ML estimates for real and hypothetical materials (not first-principles results).

Crystal & Theory & Remark & Work of separation [J/m²] \\
\hline
YB6(110) [Pm-3m] grown on CuAlS2(110) [I-42d] & ML-r²SCAN+rVV10 & this method failed a lab check & 1.46 \\
ZrO2(101) [P42/nmc] grown on PtSi(100) [Pnma] & ML-r²SCAN+rVV10 & this method failed a lab check & 1.63 \\
P4/mcc NbTe4(100) on Pm-3m LuMg(110) & ML-r²SCAN+rVV10 & this method failed a lab check & 1.99 \\
I4/mmm Cs2HgO2(001) on I-42d CuGaS2(110) & ML-r²SCAN+rVV10 & this method failed a lab check & 0.20 \\
Ti3AlC2(0001) [P63/mmc] grown on TbMg(100) [Pm-3m] & ML-r²SCAN+rVV10 & this method failed a lab check & 2.61 \\
F-43m GaSb(110) on F-43m CdTe(110) & ML-r²SCAN+rVV10 & this method failed a lab check & 0.88 \\
Tl(0001) [P63/mmc] grown on BaMg2As2(0001) [P-3m1] & ML-r²SCAN+rVV10 & this method failed a lab check & 0.72 \\
I-4 ZnAl2Te4(100) on P4/nmm BiOF(001) & ML-r²SCAN+rVV10 & this method failed a lab check & 0.15 \\
CaCO3(10-11) [R-3c] grown on SnF4(001) [I4/mmm], coincidence cell 2 & ML-r²SCAN+rVV10 & this method failed a lab check & 0.51 \\
MoO2(100) [P21/c] grown on SiGe(110) [F-43m], coincidence cell 2 & ML-r²SCAN+rVV10 & this method failed a lab check & 1.50 \\
Sr2Nb5O9(001) [P4/mmm] grown on ZnAs(010) [Pbca] & ML-r²SCAN+rVV10 & this method failed a lab check & 0.90 \\
Li2O(111) [Fm-3m] grown on LaZn5(0001) [P6/mmm] & ML-r²SCAN+rVV10 & this method failed a lab check & 0.83 \\
RuO2(100) [P42/mnm] grown on InN(11-20) [P63mc] & ML-r²SCAN+rVV10 & this method failed a lab check & 1.48 \\
Rb2HgO2(001) [I4/mmm] grown on RbSmSe2(11-20) [R-3m] & ML-r²SCAN+rVV10 & this method failed a lab check & 0.44 \\
SnSe(100) [Pnma] grown on WSe2(0001) [P63/mmc] & ML-r²SCAN+rVV10 & this method failed a lab check & 0.35 \\
Pt(111) [Fm-3m] grown on MgSiN2(010) [Pna21] & ML-r²SCAN+rVV10 & this method failed a lab check & 2.46 \\
Fm-3m Pt(111) on Pm-3m YbPd(110) & ML-r²SCAN+rVV10 & this method failed a lab check & 3.59 \\
C2/m NbSb2(10-1) on R-3m RbHoSe2(10-11) & ML-r²SCAN+rVV10 & this method failed a lab check & 0.37 \\
Fm-3m TiC(100) on Im-3m W(100) & ML-r²SCAN+rVV10 & this method failed a lab check & 5.25 \\
P63/mmc Na3P(0001) on I4/m Hf5Te4(110) & ML-r²SCAN+rVV10 & this method failed a lab check & 0.65 \\
FeB(110) [Pnma] grown on PrHg(111) [Pm-3m] & ML-r²SCAN+rVV10 & this method failed a lab check & 2.89 \\
Pd(100) [Fm-3m] grown on ZnTe(110) [F-43m] & ML-r²SCAN+rVV10 & this method failed a lab check & 2.15 \\
Fm-3m Cs2GeF6(111) on P21/c La2SiO5(100) & ML-r²SCAN+rVV10 & this method failed a lab check & 0.51 \\
NaN3(01-12) [R-3m] grown on AgGaSe2(103) [I-42d] & ML-r²SCAN+rVV10 & this method failed a lab check & 0.35 \\
R-3c AlF3(10-11) on C2/m Ca3V2O8(201) & ML-r²SCAN+rVV10 & this method failed a lab check & 1.53 \\
Fm-3m DyH2(111) on I4/mmm Sr4As2O(001) & ML-r²SCAN+rVV10 & this method failed a lab check & 0.64 \\
GaN(11-20) [P63mc] grown on BaSe(100) [Fm-3m] & ML-r²SCAN+rVV10 & this method failed a lab check & 0.70 \\
SiGe(110) [F-43m] grown on HfSe2(0001) [P-3m1] & ML-r²SCAN+rVV10 & this method failed a lab check & 0.26 \\
CaPtO3(110) [Cmcm] grown on InN(11-20) [P63mc], coincidence cell 2 & ML-r²SCAN+rVV10 & this method failed a lab check & 2.05 \\
Ga(100) [Cmce] grown on Bi2Se3(0001) [R-3m] & ML-r²SCAN+rVV10 & this method failed a lab check & 0.42 \\
Pnma GdAlO3(110) on I4/mmm Ba2HfS4(001) & ML-r²SCAN+rVV10 & this method failed a lab check & 1.00 \\
GaAs(110) [F-43m] grown on Ru(0001) [P63/mmc], coincidence cell 3 & ML-r²SCAN+rVV10 & this method failed a lab check & 2.67 \\